- a-GeTaO<sub>x</sub> (Ge:Ta = 86:14): ML-r²SCAN (remark: a learned potential made the glass) predicted gap with tail states 3.88 eV
- a-MgSiScYO<sub>x</sub> (Mg:Si:Sc:Y = 56:26:15:3): ML-r²SCAN (remark: a learned potential made the glass) predicted gap with tail states 4.15 eV
- amorphous As27Si15S58: ML-r2SCAN+D3 (remark: a learned potential made the glass) predicted gap without tail states 2.37 eV
- a-As–Sb–Se (36 at.% As, 23 at.% Sb and 41 at.% Se): ML-HSE (remark: a learned potential made the glass) predicted gap without tail states 1.75 eV
- a-TaYSiMgO<sub>x</sub> (Ta:Y:Si:Mg = 50:22:16:12): ML-r²SCAN (remark: a learned potential made the glass) predicted gap with tail states 3.90 eV
- a-Ge–Si–As–Se–S (7 at.% Ge, 12 at.% Si, 23 at.% As, 47 at.% Se and 11 at.% S): ML-r2SCAN+D3 (remark: a learned potential made the glass) predicted gap without tail states 1.90 eV
- amorphous La52Si20Y19Ti9 oxide: ML-r²SCAN (remark: a learned potential made the glass) predicted gap with tail states 3.85 eV
- a-Si-Mg-Ta-O-N (cation ratio Si:Mg:Ta = 70:22:8, N/(N+O) = 0.33): ML-r²SCAN (remark: a learned potential made the glass) predicted gap with tail states 2.97 eV
- a-Si-Al-Y-O-N (cation ratio Si:Al:Y = 66:22:12, N/(N+O) = 0.12): ML-r²SCAN (remark: a learned potential made the glass) predicted gap with tail states 3.96 eV
- a-Ga–Ge–Te–Se (8 at.% Ga, 40 at.% Ge, 7 at.% Te and 45 at.% Se): ML-r2SCAN+D3 (remark: a learned potential made the glass) predicted gap without tail states 1.48 eV
- amorphous Al57Ta43 oxide: ML-r²SCAN (remark: a learned potential made the glass) predicted gap with tail states 3.81 eV
- a-Ga–Sb–Se–S (17 at.% Ga, 15 at.% Sb, 60 at.% Se and 8 at.% S): ML-r2SCAN+D3 (remark: a learned potential made the glass) predicted gap without tail states 1.32 eV
- a-SiAlYO<sub>x</sub> (Si:Al:Y = 51:33:16): ML-HSE (remark: a learned potential made the glass) predicted gap with tail states 5.74 eV
- a-As–Te (33 at.% As and 67 at.% Te): ML-HSE (remark: a learned potential made the glass) predicted gap without tail states 1.26 eV
- amorphous Sn74Ta26 oxynitride with 11% N: ML-r²SCAN (remark: a learned potential made the glass) predicted gap with tail states 2.55 eV
- amorphous Ge24Sb22Se35Mo19: ML-r2SCAN+D3 (remark: a learned potential made the glass) predicted gap without tail states 1.47 eV